{"compound": "chromium", "space_group": "Im-3m, cubic", "system": "single indium impurity atom", "method": "ML-DFT-r2SCAN", "ΔH_sol (elemental solute reference) [eV]": 1.23}
{"compound": "CsTbCdSe3", "space_group": "Cmcm, orthorhombic", "method": "ML-r2SCAN and r2SCAN+rVV10", "low-frequency dielectric constant": 11.2}